Surrogate-model predictions

ML-predicted HSE06 run on θ-Al2O3, nearest-neighbour configuration of Li on the Al sublattice and one Sr atom in place of a host Al atom finished: binding energy (positive if they attract) (Li_Al(-1) + Sr_Al(-1) → Li_Al–Sr_Al(-2)) = 0.41 eV
ML-estimated HSE06 run on silicon, As on Si's site next to interstitial Cr finished: binding energy (positive if they attract) (As_Si(+1) + Cr_i(0) + e⁻ → As_Si–Cr_i(0)) = 0.16 eV
estimated HSE06 run on rock-salt MgO, Be on Mg's site next to interstitial C finished: neutral binding energy = 2.02 eV
ML-estimated HSE06 run on hexagonal La2O3 (P-3m1), nearest-neighbour pair of substitutional Sc on the La site and substitutional C on the O site finished: binding energy (positive if they attract) (C_O(-1) + Sc_La(0) → C_O–Sc_La(-1)) = 0.37 eV
estimated HSE06 run on anatase TiO2 (I41/amd), As on Ti's site next to Re on Ti's site finished: complex binding energy with E_F at the host's own trapped hole's level = -0.01 eV
ML-estimated HSE06 run on α-quartz SiO2, 1NN complex of a single Re atom replacing Si with an interstitial Na atom finished: binding energy at E_F = the valence band's top = -2.08 eV
estimated HSE06 run on Cu2O (Pn-3m), Re_Cu-Ti_Cu pair finished: binding energy (positive if they attract) (Re_Cu(+1) + Ti_Cu(+1) → Re_Cu–Ti_Cu(+2)) = -0.33 eV
surrogate HSE06 run on 2H-WSe2 (P63/mmc), Si substituting for W next to one C atom in place of a host Se atom finished: binding energy (positive if they attract) (C_Se(0) + Si_W(-1) → C_Se–Si_W(-1)) = 0.44 eV
surrogate HSE06 run on wurtzite AlN, Lu occupying one Al site and Ta on the Al sublattice side by side finished: binding energy (positive if they attract) (Lu_Al(0) + Ta_Al(0) → Lu_Al–Ta_Al(0)) = 0.44 eV
surrogate HSE06 run on diamond, Sn at a C site paired with a Mn interstitial finished: binding energy (positive if they attract) (Sn_C(0) + Mn_i(+2) → Sn_C–Mn_i(+2)) = 0.63 eV
surrogate HSE06 run on β-Ga2O3, nearest-neighbor pair of tin substituting for gallium and a molybdenum atom occupying a gallium site finished: binding energy (attraction positive) for Mo_Ga(+1) + Sn_Ga(+1) → Mo_Ga–Sn_Ga(+2) = -0.37 eV
ML-HSE06 run on HfO2 (Pca21), Si_O substitutional defect paired with the Lu_Hf substitutional defect at nearest-neighbour distance finished: charge-conserving binding energy for Lu_Hf(-1) + Si_O(-1) → Lu_Hf–Si_O(-2) = -0.09 eV
ML-estimated HSE06 run on hafnon (HfSiO4), substitutional Zr on the Si site and the N interstitial side by side finished: binding energy of the complex formed via Zr_Si(0) + N_i(0) → Zr_Si–N_i(0) = 0.48 eV
ML-HSE06 run on HfZrO4 (Pc), Fe_Hf substitution paired with titanium replacing a hafnium atom, an ordered alloy finished: binding energy of the complex formed via Fe_Hf(0) + Ti_Hf(0) → Fe_Hf–Ti_Hf(0) = 0.16 eV
ML-predicted HSE06 run on bulk hexagonal BN, Ni at a site normally held by B with one Ga atom in place of a host B atom as its nearest neighbour finished: binding energy of the neutral pair = 0.26 eV
estimated HSE06 run on 4H-SiC, nearest-neighbour pair of Be substituting for C and one F atom in an interstitial position finished: binding energy (positive if they attract) (Be_C(-2) + F_i(-1) → Be_C–F_i(-3)) = -0.62 eV
estimated HSE06 run on zinc-blende GaSb (F-43m), first-neighbour pair formed by Ba occupying one Ga site and substitutional W on the Ga site finished: binding energy of the neutral pair = 0.82 eV
estimated HSE06 run on zinc-blende GaAs, nearest-neighbor pair of magnesium at a gallium site and cadmium replacing a gallium atom finished: binding energy (positive if they attract) (between neutral defects) = 0.01 eV
ML-predicted HSE06 run on rhombohedral LaAlO3, complex of Ba at a site normally held by Al and the Zn_La substitutional defect at nearest-neighbour separation finished: binding energy (positive if they attract) (Ba_Al(+1) + Zn_La(0) → Ba_Al–Zn_La(+1)) = 1.65 eV
ML-HSE06 run on 2H-MoS2 (P63/mmc), Ca at a Mo site paired with Ca on the Mo site finished: reaction energy gain for Ca_Mo(-1) + Ca_Mo(0) → Ca_Mo–Ca_Mo(-1) = 1.45 eV
ML-estimated HSE06 run on rutile SnO2, nearest-neighbor pair of a H atom at an interstitial site and substitutional Sc on the Sn sublattice finished: neutral complex dissociation energy = 2.88 eV
ML-estimated DFT-HSE06 run on wurtzite GaN, vanadium in an interstitial position next to potassium in an interstitial position finished: pairing energy (isolated defects minus complex) for (K_i-vanadium_i)^× from K_i^• + vanadium_i^× + e⁻ = 0.44 eV
ML-estimated HSE06 run on Si2N2O (Cmc21), In_Si-Mn_Si complex finished: charge-neutral pair binding energy = 1.26 eV
estimated HSE06 run on zinc-blende SiGe, In_Si substitutional defect adjacent to Ga substituting for Si, an ordered alloy finished: complex binding energy with E_F at mid-gap = -0.32 eV
ML-estimated HSE06 run on cubic InP (F-43m), complex of one Cl atom in an interstitial position and the Ga_P substitutional defect at nearest-neighbour separation finished: binding energy (positive if they attract) (Ga_P(+1) + Cl_i(+1) → Ga_P–Cl_i(+2)) = 0.45 eV
surrogate HSE run on monoclinic zirconium(IV) oxide (P2_1/c), vacant O site paired with an interstitial vanadium atom finished: pair binding energy for (Va_O–vanadium_i)^{5+} formed from Va_O^{2+} + vanadium_i^{3+} (positive if bound) = -0.67 eV
surrogate HSE06 run on CuAu-I ordered InGaAs2 (P-4m2), substitutional As on the In sublattice paired with a Fe atom at an interstitial site, an ordered alloy finished: binding energy for all-neutral constituents = 0.63 eV
ML-HSE06 run on bixbyite In2O3, nearest-neighbour configuration of an interstitial C atom and Li substituting for In finished: reaction energy gain for Li_In(-2) + C_i(+4) → Li_In–C_i(+2) = 5.18 eV
ML-HSE06 run on β-Si3N4, one C atom in an interstitial position and substitutional Hf on the Si site side by side finished: binding energy of the complex formed via Hf_Si(0) + C_i(0) → Hf_Si–C_i(0) = 0.77 eV
ML-estimated HSE06 run on zinc-blende CdTe, Ag on Cd's site next to Ta on Cd's site finished: energy released by the reaction Ag_Cd(-1) + Ta_Cd(+1) → Ag_Cd–Ta_Cd(0) = 0.3 eV
surrogate HSE06 run on wurtzite BeO (P63mc), Ga on Be's site next to a vacancy of Be finished: binding energy evaluated at mid-gap = 1.55 eV
ML-HSE06 run on InGaZnO4 (P2/m), aluminum at a zinc site next to beryllium on the indium site, an ordered alloy finished: binding energy of the complex formed via Al_Zn(+1) + Be_In(+1) → Al_Zn–Be_In(+2) = -0.18 eV